Machine-learning estimates for materials that may not exist (not calculations)

[ML-r2SCAN+rVV10 with HSE06 band edges] trigonal titanium disulfide (0001)/cubic barium selenide (100) heterointerface: valence band offset E_v(film) − E_v(substrate) = -0.03 eV
[ML-r2SCAN+U] TaMn4Cr2TeO12 in Cm: compression modulus = 163 GPa
[ML-r2SCAN+rVV10] Co₂GeTa₄Se₁₂ in P2₁: estimated E_g = 0.00 eV
[ML-hybrid DFT (HSE06)] Ag₂Au₂SeS₃ in C2: ion-clamped dielectric constant = 9.0
[ML-hybrid DFT (HSE06)] Fr3TcO3 in P21/m, (10-1) surface, from the bulk band edges: ionization potential = 2.36 eV
[ML-r2SCAN+rVV10] KNaZrS3 in C2/c, (20-1) surface: surface energy per unit area = 0.42 J m-2
[ML-r2SCAN+rVV10] Se-Ga-In glass (29 at.% Ga and 17 at.% In, balance Se) (remark: a learned potential made the glass): modulus of elasticity = 41.2 GPa
[ML-r2SCAN+rVV10] iridium (111)/1L-ZrSe₂ contact: work per unit area to rigidly separate the interface = 1.40 J m-2
[ML-r2SCAN with HSE06 band edges] Au₂Ga contact to gallium nitride (10-10) (remark: this method failed a lab check): barrier height Φ_Bn = 1.01 eV
[ML-DFT (r2SCAN)] La₃Co₃Al in Cmcm: ρ(300 K) = 160 μΩ·cm
[ML-DFT (r2SCAN)] DyNbO₄ (dysprosium niobate) in Pbcn: static k value = 21.4
[ML-PBE0] KIn3Lu2Ti2O12 in Pn-3: ion-clamped dielectric constant = 4.20
[ML-r2SCAN+U] Ba3MnGe2O8 in P-3m1: effective hole mass = 6.1 m_e
[ML-DFT (r2SCAN)] MgGa2GeN4 in Pc: formation energy from the elements = -0.69 eV/atom
[ML-TASK] Sc₄NiSb₄PdPt₂ in C2/c: estimated E_g = 0.34 eV
[ML-DFT (r2SCAN)] Os₃Ca gate electrode on a-HfSiO₄, with 4.5 O/nm² at the interface (remark: a learned potential made the glass; this method failed a lab check): effective gate work function φ_m,eff = 3.96 eV